ML estimates.

lanthanum hafnium oxide (La$_{2}$Hf$_{2}$O$_{7}$) (space group Fd-3m, cubic) was studied in ML-r2SCAN+rVV10, quasi-harmonic to first order, where its mean linear thermal expansion coefficient at 300 K from r2SCAN equals 8.7 ppm/K. Pd$_{2}$CoSn (space group I4/mmm, tetragonal) was studied in ML-r2SCAN, where its direction-averaged coefficient of linear thermal expansion (CLTE) at 300 K equals 14.2 ppm/K. Within ML-r2SCAN+U, Rh$_{2}$WO$_{6}$ (space group P4$_{2}$/mnm, tetragonal) is found to have a direction-averaged coefficient of linear thermal expansion (CLTE) at 300 K of 3.7 ppm/K. Within ML-r2SCAN, Y$_{3}$In$_{2}$Ga$_{3}$O$_{12}$ garnet is found to have a direction-averaged coefficient of linear thermal expansion (CLTE) at 300 K of 7.1 ppm/K. Within ML-r2SCAN, quasi-harmonic to first order, Sr$_{2}$BeNi$_{8}$P$_{2}$ (space group R3m, rhombohedral) is found to have a mean linear thermal expansion coefficient at 300 K from r2SCAN of 12.4 ppm/K. NiV (space group Pm-3m, cubic) was studied in ML-r2SCAN, quasi-harmonic to first order, where its mean linear thermal expansion coefficient at 300 K from r2SCAN equals 9.6 ppm/K. RaSiO$_{3}$ (space group Pnma, orthorhombic) was studied in ML-r2SCAN, where its direction-averaged coefficient of linear thermal expansion (CLTE) at 300 K equals 12.1 ppm/K. Within ML-r2SCAN, Ba$_{2}$MnCd$_{2}$As$_{2}$O$_{2}$ (space group I4/mmm, tetragonal) is found to have a direction-averaged coefficient of linear thermal expansion (CLTE) at 300 K of 16.1 ppm/K. YPd$_{2}$Au$_{4}$ (space group Pmmn, orthorhombic) was studied in ML-r2SCAN, where its direction-averaged coefficient of linear thermal expansion (CLTE) at 300 K equals 14.6 ppm/K. Within ML-r2SCAN, Ba2CaTeO6 (space group Fm-3m) is found to have a direction-averaged coefficient of linear thermal expansion (CLTE) at 300 K of 10.3 ppm/K. In$_{4}$CoW$_{4}$O$_{12}$ (space group R3, rhombohedral) was studied in ML-r2SCAN, where its direction-averaged coefficient of linear thermal expansion (CLTE) at 300 K equals 7.6 ppm/K. LaAs$_{3}$ (space group R-3c, rhombohedral) was studied in ML-r2SCAN, quasi-harmonic to first order, where its mean linear thermal expansion coefficient at 300 K from r2SCAN equals 10.3 ppm/K. Within ML-r2SCAN, quasi-harmonic to first order, Sc$_{3}$Mo$_{2}$Pb$_{2}$B$_{8}$ (space group C2/m, monoclinic) is found to have a mean linear thermal expansion coefficient at 300 K from r2SCAN of 8.1 ppm/K. Within ML-r2SCAN, V$_{9}$Ga$_{4}$Fe$_{3}$B$_{4}$ (space group R-3m, rhombohedral) is found to have a direction-averaged coefficient of linear thermal expansion (CLTE) at 300 K of 8.6 ppm/K. Zr$_{3}$Al$_{6}$Zn$_{3}$Ga$_{2}$O$_{21}$ (space group P-1, triclinic) was studied in ML-r2SCAN, where its direction-averaged coefficient of linear thermal expansion (CLTE) at 300 K equals 5.4 ppm/K. SiAl (space group Pm-3m, cubic) was studied in ML-r2SCAN, quasi-harmonic to first order, where its mean linear thermal expansion coefficient at 300 K from r2SCAN equals 17.8 ppm/K. Sc2NbFe9 (space group R-3m) was studied in ML-r2SCAN, quasi-harmonic to first order, where its mean linear thermal expansion coefficient at 300 K from r2SCAN equals 9.6 ppm/K. Within ML-r2SCAN, MnGaGe (space group P4/nmm, tetragonal) is found to have a direction-averaged coefficient of linear thermal expansion (CLTE) at 300 K of 18.9 ppm/K. Bi$_{3}$InO (space group Pm-3m, cubic) was studied in ML-r2SCAN+rVV10, quasi-harmonic to first order, where its mean linear thermal expansion coefficient at 300 K from r2SCAN equals 18.8 ppm/K. Sc$_{8}$P$_{4}$Se$_{3}$ (space group Pm, monoclinic) was studied in ML-r2SCAN, quasi-harmonic to first order, where its mean linear thermal expansion coefficient at 300 K from r2SCAN equals 10.9 ppm/K. YAgO$_{2}$ (space group P6$_{3}$/mmc, hexagonal) was studied in ML-r2SCAN, quasi-harmonic to first order, where its mean linear thermal expansion coefficient at 300 K from r2SCAN equals 3.4 ppm/K. Within ML-r2SCAN, quasi-harmonic to first order, ordered Mg$_{0.2}$Cd$_{0.8}$S (space group I-4, tetragonal) is found to have a mean linear thermal expansion coefficient at 300 K from r2SCAN of 4.3 ppm/K. Y2Cu15Ga2 (space group R-3m) was studied in ML-r2SCAN, quasi-harmonic to first order, where its mean linear thermal expansion coefficient at 300 K from r2SCAN equals 15.3 ppm/K. ordered Ga$_{0.5}$Al$_{0.5}$P (space group P3m1, trigonal) was studied in ML-r2SCAN+rVV10, where its direction-averaged coefficient of linear thermal expansion (CLTE) at 300 K equals 4.0 ppm/K.